Zn₄LaGe₃(112) (space group P4/mmm) was studied in an ML model of the study of adsorption in HSE06 (starting from r²SCAN's structures), where its hydrogen adsorption energy calculated with the HSE06 hybrid functional equals -0.1 eV.

AlCo₃Ta₂(101̄1) (space group P6₃/mmc) was studied in ML-RPBE, where its N adsorption energy (RPBE) equals -1.7 eV.

The (10-12) surface of MgAu2Ge (space group P63/mmc) was studied in ML-RPBE, where its Cl adsorption energy (RPBE) equals -1.2 eV.

Within ML-RPBE, Rh₂Ru₂Sr(111) (space group Fddd) is found to have an OH adsorption energy (RPBE) of -1.1 eV.

Within ML-BEEF-vdW, on RPBE's structures, CoGeAs(001) (space group P4/nmm) is found to have an adsorption energy ΔE_O calculated with the BEEF-vdW functional of 0.9 eV.

Ag₃ZnNb₉Ge₆Sb₂(21̄1̄1) (space group P3̄1m) was studied in an ML model of the study of adsorption in HSE06 (starting from r²SCAN's structures), where its hydrogen adsorption energy calculated with the HSE06 hybrid functional equals -0.9 eV.

AlSiPo(011̄8) (space group R3̄m) was studied in an ML model of the study of adsorption in HSE06 (starting from r²SCAN's structures), where its oxygen adsorption energy calculated with the HSE06 hybrid functional equals -0.7 eV.

Ni₃U(101̄0) (space group P6₃/mmc) was studied in ML-RPBE, where its OH adsorption energy (RPBE) equals -1.0 eV.